Calculated results with some random noise added

Q: What does approximate HSE06 give for the 1NN complex of the La_Hf substitutional defect with a single Y atom replacing Zr in HfZrO4 [Pc] (an ordered alloy) (remark: the host may rearrange around La_Hf–Y_Zr(+1); the host may rearrange around La_Hf(+1))?
A: The binding energy (positive if they attract) (La_Hf(+1) + Y_Zr(0) → La_Hf–Y_Zr(+1)) is 0.55 eV.

Q: What does approximate HSE06 give for the F_i defect as a nearest neighbour of B at a site normally held by C in 4H-SiC?
A: The binding energy associated with B_C(-1) + F_i(+1) → B_C–F_i(0) is 2.2 eV.